# A fitted model's guesses for real and hypothetical materials

formula  method  remark  result
Co<sub>0.63</sub>Nb<sub>0.05</sub>Al<sub>0.03</sub>B<sub>0.29</sub> metallic glass  ML-r2SCAN meta-GGA  a learned potential made the glass; the modulus is about 15% above a fully relaxed glass's  tensile modulus 205 GPa
SiC<sub>2</sub>N<sub>4</sub>(111)/CoF<sub>2</sub>(100) heterostructure  ML-r2SCAN+rVV10 with HSE06 band edges  -  VBO (SiC<sub>2</sub>N<sub>4</sub> − CoF<sub>2</sub>) 0.3 eV